# Output of a DFT surrogate for real and hypothetical materials (not first-principles results)

Crystal & Space group & Case & Theory & Remark & Transition level above valence band (+1/0) [eV] \\
\hline
CdMgO2 & Cm & hydrogen interstitial (H(i)) & ML-DD-RSH-CAM & further charges may be stable & 3.6 \\
Fe4P12Pa & Im-3 & protactinium interstitial (Pa(i)) & ML-hybrid DFT (HSE06) & further charges may be stable & 1.0 \\
MgCd3O4 & P-43m & N on O's site & ML-hybrid DFT (HSE06) & further charges may be stable & 0.8 \\
Na3Tm2InSe6 & C2/m & V on In's site & ML-r²SCAN+rVV10 with HSE06 band edges & further charges may be stable; 4f levels left out & 0.5 \\
As4GeSn2 & P1 & antisite germanium on the tin sublattice (GeSn) & ML-r²SCAN+rVV10 with HSE06 band edges & further charges may be stable & 0.0 \\
chalcopyrite GeMgSb2 & - & copper dopant on a germanium site (CuGe) & ML-DD-RSH-CAM & further charges may be stable & 0.0 \\
PbMgAcF & P4/nmm & F vacancy & ML-hybrid DFT (HSE06) & further charges may be stable & 0.5 \\
Ba2H9IrNa2Ni & P2_1 & sodium vacancy defect (VNa) & ML-r²SCAN with HSE06 band edges & further charges may be stable & 0.4 \\